# Properties predicted by machine learning for possibly hypothetical materials (not calculations)

P42/mnm IrO2(100) on Fm-3m MgO(100); ML-r2SCAN+rVV10 with HSE06 band edges (remark: this method failed a lab check); ΦBn 4.13 eV
Pbcn Mo2C(101) on P4/nmm LaSF(001); ML-r2SCAN+rVV10 with HSE06 band edges (remark: this method failed a lab check); ΦBn -0.13 eV
hexagonal Ti(10-11) on a rhombohedral TiNb3O6(10-11) substrate; ML-r2SCAN+rVV10 with HSE06 band edges (remark: this method failed a lab check); ΦBn 0.42 eV
hexagonal Zn(0001) on a hexagonal Sc2O2S(0001) substrate; ML-r2SCAN+rVV10 with HSE06 band edges (remark: this method failed a lab check); ΦBn 0.79 eV
cubic YPt3(111) on a cubic AgBr(110) substrate, coincidence cell 2; ML-r2SCAN+rVV10 with HSE06 band edges (remark: this method failed a lab check); ΦBn 0.64 eV
body-centered tetragonal In(101) on an orthorhombic ScAlO3(110) substrate, coincidence cell 2; ML-r2SCAN+rVV10 with HSE06 band edges (remark: this method failed a lab check); ΦBn 2.42 eV
hexagonal NbN(10-10) on a hexagonal GaN(10-10) substrate; ML-r2SCAN+rVV10 with HSE06 band edges (remark: this method failed a lab check); ΦBn 1.48 eV
P63/mmc Ti(10-10) on Fm-3m GeTe(110); ML-r2SCAN+rVV10 with HSE06 band edges (remark: this method failed a lab check); ΦBn 0.32 eV
hexagonal Ru7B3(10-10) on an orthorhombic BaGeO3(001) substrate; ML-r2SCAN+rVV10 with HSE06 band edges (remark: this method failed a lab check); ΦBn 1.03 eV
tetragonal TaAs(103) on a tetragonal K2MgH4(001) substrate, coincidence cell 2; ML-r2SCAN+rVV10 with HSE06 band edges (remark: this method failed a lab check); ΦBn 3.76 eV
cubic TiN(100) on a monoclinic Cu2SnS3(010) substrate; ML-r2SCAN+rVV10 with HSE06 band edges (remark: this method failed a lab check); ΦBn 0.10 eV
cubic TiC(100) on a rutile CoF2(110) substrate; ML-r2SCAN+rVV10 with HSE06 band edges (remark: this method failed a lab check); ΦBn 2.62 eV
fcc Pt(100) on a δ-UO3(100) substrate; ML-r2SCAN+rVV10 with HSE06 band edges (remark: this method failed a lab check); ΦBn 0.47 eV
Pbcn W2C(101) on Pnma LaAsTe(100); ML-r2SCAN+rVV10 with HSE06 band edges (remark: this method failed a lab check); ΦBn -0.01 eV
P63/mmc NbSe2(0001) on Fm-3m CaS(100), fit 2; ML-r2SCAN+rVV10 with HSE06 band edges (remark: this method failed a lab check); ΦBn 3.00 eV
tetragonal Hf3Te2(001) on a tetragonal AgGaSe2(110) substrate; ML-r2SCAN+rVV10 with HSE06 band edges (remark: this method failed a lab check); ΦBn 0.05 eV